crystal  symmetry  system  method  remark  result
NiCr  Cmmm, #65  (001) facet  ML-DFT-PBEsol  -  E<sub>surf</sub> 2.9 J/m²
ZnTi2SnN4  Pmn21  -  ML-evGW0  -  predicted electronic band gap 2.1 eV
Al<sub>5</sub>Sc<sub>3</sub>La<sub>4</sub>Si<sub>6</sub>Ge<sub>6</sub>  Imm2, #44  -  ML-DFT-r2SCAN  -  formation energy -0.6 eV per atom
Ru<sub>2</sub>Ni<sub>3</sub>Zn<sub>4</sub>Al<sub>2</sub>  Pnnm, #58  -  ML-DFT-r2SCAN  -  predicted electronic band gap 0.0 eV
amorphous B<sub>0.62</sub>P<sub>0.32</sub>Al<sub>0.06</sub>O<sub>1.82</sub>  -  -  ML-r2SCAN+rVV10  a learned potential made the glass  mass density 2.2 g/cm^3
amorphous strontium silicon tantalum oxynitride (Si/(Sr+Si+Ta) = 0.34, Ta/(Sr+Si+Ta) = 0.1, N/(N+O) = 0.22)  -  -  an ML model of a learned potential  -  mass density 4.4 g/cm^3
Sc5CaC4  C2/m  (20-1) surface  ML-DFT-r2SCAN  -  electron work function 3.2 eV
Fm-3m Au(110) on R-3m LaCuO2(01-12), fit 2  -  -  ML-r2SCAN+rVV10 with HSE06 band edges  this method failed a lab check  Φ<sub>Bn</sub> 2.1 eV
AlCoEr  Imma, #74  -  ML-DFT-r2SCAN  4f levels left out  predicted electronic band gap 0.0 eV
Ca2Ti3O8  C2/m  Cl on O's site, in the growth that favours it most  ML-r2SCAN with HSE06 band edges  further charges may be stable  defect formation energy at mid-gap -0.3 eV
Cd<sub>2</sub>MgTe<sub>3</sub>  Cc, #9  (33-1) facet  ML-r2SCAN+rVV10  -  E<sub>surf</sub> 0.4 J/m²
La(111) on BaSO4(001) (baryte structure)  -  -  ML-r2SCAN+rVV10  this method failed a lab check  work of separation 0.7 J/m²
bilayer Sn2S3  -  -  ML-r2SCAN+rVV10  this method failed a lab check  work of separation 0.30 J/m²
Y3V6Cr2S15  Pmmn  S and Y on each other's sites, charge: 0  ML-r2SCAN+rVV10  -  defect formation energy E<sub>form</sub> of a closely spaced antisite pair 4.7 eV
BaHf0.25Ti0.75O3/LaLuO3 on CaSnO3(001)  -  -  an ML model of a dielectric-dependent hybrid+SOC  this method failed a lab check  conduction band step from the first layer to the second layer 3.5 eV
Zr(0001)/ML WSSe (Se side down)  -  -  ML-r2SCAN+rVV10  -  unrelaxed W<sub>sep</sub> 1.7 J/m²
GaInAsP  R3m, #160  (10-11) facet, from the bulk band edges  ML-r2SCAN+rVV10  -  valence band maximum below the vacuum level 4.8 eV
CrAg<sub>2</sub>F<sub>5</sub>  Pm, #6  -  ML-r2SCAN+U and HSE06  -  electronic dielectric constant 2.7
Mg<sub>2</sub>ScLa  Fm-3m, #225  -  ML-DFT-r2SCAN  -  predicted electronic band gap 0.0 eV
amorphous SiO<sub>2</sub>/HfO<sub>2</sub> with a dipole layer of B oxide  -  -  ML-DFT-r2SCAN  a learned potential made the glass; this method failed a lab check; the HfO2 is largely crystalline  threshold-voltage change (ΔV<sub>TH</sub>) -0.14 V
amorphous Ni85Al15 oxide  -  -  ML-DFT-r2SCAN  a learned potential made the glass  static relative permittivity 12
GaAs<sub>1−x</sub>Sb<sub>x</sub> (x = 0.6875)–AlSb heterointerface (substrate: In<sub>0.25</sub>Al<sub>0.75</sub>As(001))  -  -  ML-HSE06+SOC  this method failed a lab check  conduction band step from the first layer to the second layer -0.1 eV
SnSr<sub>3</sub>SeS<sub>3</sub>  Cm, #8  (001) facet  ML-DFT-r2SCAN  -  valence band maximum below the vacuum level 4.4 eV
HgTeS<sub>3</sub>  P2<sub>1</sub>/c, #14  -  ML-DD-r2SCANH with spin-orbit coupling  -  predicted electronic band gap 2.6 eV